# ML estimates

According to ML-r2SCAN+rVV10 with HSE06 band edges, Sr3V2O8(0001)/Cu3AsS4(110) has a valence offset (film less substrate) of -1.78 eV.
At the ML-r2SCAN with HSE06's shift level, a-As17Ca18Ti65 (remark: a learned potential made the glass; this method failed a lab check) shows a predicted Tauc gap of 2.66 eV.
According to ML-r²SCAN, Te solute in hcp Co at 500 K has a free energy of segregation to grain boundaries of -0.78 eV.
According to ML-GGA-PBEsol, NaY3Co8 in R3m has a shear modulus of 30.4 GPa.
According to ML-r2SCAN and r2SCAN+rVV10, K2Ag2GeSe4 in Fddd has a static dielectric constant of 10.4.
According to ML-HSE, Cs8CoO5(N3)3F in P1 has a predicted band gap of 2.33 eV.
According to ML-r2SCAN+rVV10 with HSE06 band edges, Ca2SiO4(100)/RuSe2(100) has a valence offset (film less substrate) of -0.98 eV.
At the ML-r2SCAN with HSE06 band edges level, a vacancy on the yttrium sublattice in Na3Y3ZrS8 in I2_12_12_1 (remark: further charges may be stable) shows a transition level above valence band (0/-1) of 0.94 eV.
According to ML-r²SCAN, RuZn2 in C2/c has a bulk modulus of 161 GPa.
According to ML-r2SCAN+rVV10, bilayer TaTe2Cl2 (remark: this method failed a lab check) has a work of separation of 0.250 J/m².
According to ML-HSE06 + SOC, the interface of Hg0.3125Mg0.6875Se0.9375Te0.0625 with In0.5625Al0.4375As0.5625Sb0.4375, strained to InAs (001) (remark: this method failed a lab check) has an electron barrier from the first layer into the second of 0.28 eV.
At the ML model of a dielectric-dependent hybrid + SOC level, the interface of BaZrO3 with LaSc0.25Lu0.75O3, strained to KTa0.5Sb0.5O3 (001) (remark: this method failed a lab check) shows a hole barrier from the first layer into the second of -0.87 eV.